Properties predicted by machine learning for materials that may not exist (not simulated directly)

ML-r²SCAN run on tetragonal intermetallic TiNb2Ir [P42/mmc] finished: enthalpy of formation = -0.55 eV atom⁻¹
ML-r2SCAN+rVV10 run on LaThAlTlF6 [Pca21] finished: enthalpy of formation = -3.45 eV atom⁻¹
ML-HSE run on cubic CaO6Sr2W finished: high-frequency relative permittivity = 3.79
ML-r²SCAN run on tetragonal As4Au9Sb2Tm3 [I41/acd] (remark: 4f levels left out) finished: predicted E_g = 0.00 eV
ML-r2SCAN+rVV10 run on tetragonal GeMoTa2Zn6 [P4/nmm] finished: ω_p = 3.58 eV
ML-r²SCAN run on AmOCl [P4/nmm] finished: modulus of rigidity = 37.7 GPa
ML-r2SCAN+rVV10 run on amorphous Si–C–O–H (21 at.% Si, 29 at.% C, 16 at.% O and 34 at.% H, density 2.284 g/cm³) (remark: a learned potential made the glass) finished: modulus of elasticity = 124 GPa
ML-r2SCAN with hybrid band edges run on amorphous B0.8Ti0.2O1.6 on monolayer WS2 (remark: a learned potential made the glass; this method failed a lab check) finished: conduction band offset E_c(insulator) − E_c(semiconductor) = 1.40 eV
ML-r2SCAN+rVV10 run on triclinic IrNa6RuS9Se6Ta [P-1] finished: incompressibility = 29.9 GPa
ML-RPBE run on monoclinic GeN2Zn2(010) surface [Cm] finished: RPBE adsorption energy of H = -0.44 eV
ML-HSE06 + spin-orbit coupling run on In0.625Al0.375P/In0.6875Ga0.3125P on GaP0.9375Sb0.0625(001) (remark: this method failed a lab check) finished: conduction band offset E_c(second layer) − E_c(first layer) = -0.02 eV
ML-r²SCAN run on monoclinic F7PSr(001) surface [P21/m] finished: surface energy γ = 0.19 J/m^2
ML-r2SCAN+rVV10 run on orthorhombic H14O12Pb8Sr2 [Ima2] finished: enthalpy of formation = -1.17 eV atom⁻¹
ML-r2SCAN+rVV10 run on tetragonal intermetallic FeAg12In2Ga13 [P4/mmm] finished: incompressibility = 88 GPa
ML-r²SCAN run on Ca3W on amorphous SiO2 (remark: a learned potential made the glass) finished: W_sep (unrelaxed) = 3.11 J/m^2
ML-r2SCAN+rVV10 run on Pt(111) coating on ζ-Fe2N-structured Mo2C(111) (remark: this method failed a lab check) finished: interfacial cleavage energy = 4.08 J/m^2